Estimates, from a fitted model

# ML-estimated highest optical phonon frequency [cm-1]; ML-estimated bulk modulus B [GPa]; ML-estimated nanoindentation hardness [GPa]; ML-estimated Debye temperature θ_D [kelvin]; ML-estimated volume per atom [Å³]
BaCa(MoO4)2 | 910 64 3.6 330 14.87
Sn4OBr6 | 400 18.2 0.79 130 29.9
Sc2CuS4 (Fd-3m, #227) | 370 89 3.9 340 19.46
ScNbS4 | 410 49.6 2.6 310 20.9
PtFeCl6 | 380 19.0 1.7 180 23.5
Ti2.3Fe0.7O4 | 650 181 11 590 10.65
rubidium hexabromoplatinate(IV) (Rb2PtBr6) (Fm-3m, #225) | 240 13.8 0.8 120 31.5
Cs2NaRh(CAl)6 (P21/c) | 980 75 7.8 420 16.65
V2Cu3B4O14 | 1400 73 7.6 480 10.58
DyH2BrO2 | 2300 58 2.3 310 12.93
rhodium monosulfide (RhS) | 370 165 6.1 410 14.80
Hf5CSb3 | 460 133 6.3 260 19.38
In2NiO4 | 660 178 8 410 12.01
Pb0.8Ge0.2O2 | 710 161 6.4 340 12.85
Mg1.82Ni0.18SiO4 | 990 143 10 770 10.14
titanium diarsenide (TiAs2) | 310 125 6.6 440 16.80
CuBi2O6 | 660 117 5.1 330 12.81
SmMoClO4 | 870 62 3.5 300 17.26
RbAg(CN)2 | 2200 14.6 1.3 150 24.9
CoGeCl6 | 370 15.5 1.5 200 24.5
chromium(III) hydride (CrH3) | 1800 66 5.5 650 6.75
BaNbF7 | 670 41.0 2.2 280 14.52
CuTi2Fe4O9 | 710 155 7.4 480 10.89
KNaN2O6 | 1400 22.1 0.31 290 14.07
Li2YAgF6 | 550 64 2.2 350 12.02
Rh0.2Co0.8 | 260 191 1.8 420 11.79
EuC9.6N0.4 | 1700 128 21 570 10.53
YSiN3O11 | 1600 35.0 2.4 340 13.83
Fe2Ga2S5 | 450 52 3.5 280 18.45
KHf3H2N5 | 2000 100 10 370 12.87
Cs2MoCl4O2 | 920 11.3 0.9 130 27.7
Si0.29Ge0.71O2 | 1100 53 9 430 12.83